Machine-learning estimates, not calculations

{"formula": "diamond (C)", "case": "pair made of Zn at a substitutional site and Cl in an interstitial position", "xc": "ML-estimated HSE06", "E_bind (> 0 is attractive) for (Zn_C–Cl_i)¹⁺ formed from Zn_C⁰ + Cl_i¹⁺ [eV]": 3.2}
{"formula": "tetragonal SrTiO3", "sg": "I4/mcm", "case": "C on Ti's site next to Fe on Ti's site", "xc": "estimated HSE06", "E_bind (> 0 is attractive) for EF = Ev + Eg/2 [eV]": 0.02}